CaNb2Sn2Ir3Pd5 (Cm) / ML-DFT (r2SCAN) / plasma frequency along the direction where it is lowest 2.03 eV
Mg8Pd2Sn (C2/m) / ML-DFT (r2SCAN) / plasma frequency along the direction where it is lowest 4.67 eV
V3PdP2 (Pmc21) / ML-DFT (r2SCAN) / plasma frequency along the direction where it is lowest 1.08 eV
Ni12Ag3Si (P4/mmm) / ML-DFT (r2SCAN) / plasma frequency along the direction where it is lowest 3.91 eV
SrMg5Al7 (Imm2) / ML-DFT (r2SCAN) / plasma frequency along the direction where it is lowest 4.83 eV
TaMoPd12Pt3Rh6 (P1) / ML-DFT (r2SCAN) / plasma frequency along the direction where it is lowest 2.87 eV
YMgPd2In4 (Amm2) / ML-DFT (r2SCAN) / plasma frequency along the direction where it is lowest 3.96 eV
La3Ni4Bi2As2 (P-3m1) / ML-DFT (r2SCAN) / plasma frequency along the direction where it is lowest 1.10 eV
TaZn2 (P63/mmc) / ML-DFT (r2SCAN) / plasma frequency along the direction where it is lowest 2.52 eV
PtCaTe4 (C2/m) / ML-r2SCAN+rVV10 / plasma frequency along the direction where it is lowest 1.84 eV
Ca3Mg9Bi5Pd51 (C2/m) / ML-DFT (r2SCAN) / plasma frequency along the direction where it is lowest 2.48 eV
SrCa4MgIn (I-4m2) / ML-DFT (r2SCAN) / plasma frequency along the direction where it is lowest 2.43 eV